compound	symmetry	case	theory	remark	result
amorphous SiO2/HfO2 with a mixed-oxide dipole layer (50% Lu, 50% Mg)	-	-	ML-r²SCAN	a learned potential made the glass; this method failed a lab check; the HfO2 is largely crystalline	shift in threshold voltage -0.29 V
InAs–amorphous Si0.6Al0.4O0.72N0.72 interface	-	-	ML-r2SCAN with hybrid band edges	a learned potential made the glass; this method failed a lab check	conduction band offset (Si0.6Al0.4O0.72N0.72 relative to InAs) 3.8 eV
Al0.3125Ga0.6875As/Si0.75Ge0.25 on Si(001)	-	-	ML-HSE06 with spin–orbit coupling	this method failed a lab check	valence band offset (Al0.3125Ga0.6875As relative to Si0.75Ge0.25) 0.1 eV
GaLaPd2Bi2	P-3m1	-	ML-r²SCAN	-	bare plasma frequency ωpl 3.6 eV
Br in an hcp Co matrix (T = 550 K)	-	-	ML-r²SCAN	-	ΔG_seg (bulk → GB) -1.1 eV
HgZn2Se3	Imm2	-	ML-r2SCAN+rVV10	without LO-TO splitting	maximum zone-center phonon frequency (no LO-TO splitting) 220 cm-1
Pd2Ge3	P-3m1	pair of Ge_Pd and Pd_Ge antisite defects, charge: 0	ML-r²SCAN	-	formation energy of a close antisite pair 1.2 eV
amorphous Al0.63Ge0.37O1.69	-	-	ML-r2SCAN+rVV10	a learned potential made the glass	elastic modulus (E) 124 GPa
Rb2CaThO4	P2/m	-	ML-HSEsol	-	estimated VBM–CBM gap 4.7 eV
Ca2Ru7O18	P-1	Pr on Ru's site	ML-DD-RSH-CAM	further charges may be stable; 4f levels left out	(+/0) charge transition level above the VBM 0.9 eV
amorphous SiO2/HfO2 with a mixed-oxide dipole layer (75% Be, 25% Eu)	-	-	ML-r²SCAN	a learned potential made the glass; this method failed a lab check; the HfO2 is largely crystalline	shift in threshold voltage -0.06 V
amorphous silicon boron oxynitride (B/(Si+B) = 0.21, N/(N+O) = 0.35)	-	-	ML-r2SCAN+rVV10	a learned potential made the glass	elastic modulus (E) 107 GPa
monolayer PdS2 on Ca2N	-	-	ML-r2SCAN+rVV10	-	Wad (unrelaxed) 2.2 J m⁻²
Ga0.4375In0.5625As/Ga0.875In0.125As heterostructure, strained to InAs (001)	-	-	ML-HSE06 with spin–orbit coupling	this method failed a lab check	conduction band offset (In0.125Ga0.875As relative to In0.5625Ga0.4375As) 0.1 eV
KC6	P6/mmm	-	ML-r2SCAN+rVV10, quasi-harmonic to first order	-	average linear CTE at 300 K (r2SCAN) 16 ×10⁻⁶ K⁻¹
amorphous Al0.73Si0.2Li0.07O1.53	-	-	ML-r²SCAN	a learned potential made the glass	zero-frequency dielectric constant 7.4
LaY4Mg3ScPt3	P4/mmm	-	ML-r²SCAN	-	heat of formation -0.7 eV per atom
amorphous GeO2-TiO2-SiO2 (24 mol% TiO2 and 21 mol% SiO2, balance GeO2)	-	-	ML-r2SCAN+rVV10	a learned potential made the glass	density ρ 3.3 g/cc
NiZr2Se4	C2/m	-	ML-HSE06	-	estimated VBM–CBM gap 0.1 eV
RuV3W2	Imm2	-	ML-r²SCAN	-	bare plasma frequency ωpl 5.3 eV
Na4CaSc(PO4)3	R3c	-	ML-HSE06	-	estimated VBM–CBM gap 6.5 eV
Mg12Al6Ga2PtAu9	P-62m	-	ML-r²SCAN	-	K0 88 GPa
Y2C(0001) [R-3m]/CuGaTe2(110) [I-42d] interface	-	-	ML-r2SCAN+rVV10 with HSE06 band edges	this method failed a lab check	Schottky barrier height for electrons 0.5 eV
PdO2	P63/mmc	-	ML-HSE06+D3	-	high-frequency dielectric constant ε∞ 8